Output of a DFT surrogate.

When R-3c LaAlO3(01-12) on P-4m2 AlGaAs2(001) [zincblende (100)] is calculated with ML-r²SCAN+rVV10 with HSE06 band edges, the valence band offset of the film with respect to the substrate is -2.5 eV.
We ran ML-r2SCAN on ZnGaFe4BPt4Rh in #1 and found that its bare plasma frequency ωpl is 3.3 eV.
We ran ML-r2SCAN on La2Pd5Bi3 in #72 and found that its predicted VBM–CBM gap is 0.0 eV.
When a (111)-oriented Ru3Cu surface in #123 is calculated with ML-r2SCAN, the work function is 5.0 eV.
We ran ML-r2SCAN on HfZr2 in #63 and found that its predicted VBM–CBM gap is 0.0 eV.
We ran ML-r2SCAN on Li4MgN2 in #186 and found that its predicted VBM–CBM gap is 2.2 eV.
We ran ML-HSE06 on the point defect I_Se in CsSnSe3 in #2 (remark: further charges may be stable) and found that its charge-state transition level (1+/0) referenced to the VBM is 1.5 eV.
When CdCo deposited on a-Al2O3 is calculated with ML-r2SCAN (remark: a learned potential made the glass), the work of adhesion Wad for rigid separation is 0.5 J/m^2.
When Bi6MoO12 in R-3 (temperature: 300) is calculated with ML-r2SCAN, the directionally averaged lattice thermal conductivity κl at room temperature for a monoisotopic composition (Peierls–Boltzmann equation, r2SCAN) is 1.4 W m-1 K-1.
We ran ML-r²SCAN+rVV10 on the As (0001)/ML GaTe contact and found that its work of adhesion W_adh for rigid separation is 0.2 J/m^2.
When a (102)-oriented Se4IrTe surface in #62 is calculated with ML-r2SCAN, the work function is 5.1 eV.
When Rb2ZnCl4 (rubidium zinc chloride) in #62 is calculated with ML-r²SCAN and r²SCAN+rVV10, the electronic contribution to the dielectric constant is 2.5.